Estimates, from a fitted model

ML-estimated E_g [electron volts]
orthorhombic CsSb0.05As0.95 (Pnma, #62) = 0.84
monoclinic Cs0.1Rb1.9LiVCl6 (C2/m, #12) = 2.61
NaCo0.46Sn1.54O4 = 2.47
Te3Cu3Si = 0.98
Sr0.03Eu0.97Cd2P2 = 1.24
Rb3Sb0.1Tl1.9Br9 = 1.99
Rb3YGeO8 = 4.59
indium telluride chloride = 2.37
InP0.52Sb0.48 = 0.59
Ba3MgPtO6 = 2.74
Cd2GaCuSe4 = 1.37
Rb18Mn2Cd3Te2Se12 = 2.39
BaHo2Ti3O10 = 3.34
Mg0.98Al0.02O = 7.84
OsS8C4 = 2.32
In8S4.28Te10.72 = 1.21
Ga1.5Cu0.62S2.38 = 2.39
Rb3P4.25As0.75O14 = 6.03
Rb0.92Cs0.08CuZrS3 = 1.45
LuGaN2 = 3.23
Bi2Te2O0.99S0.01 = 0.34
Ge0.5TePb0.5 = 0.49
BaCe2S4 = 2.13
Cu0.65Nd0.0184Ga0.5966Ge0.375S2 = 2.36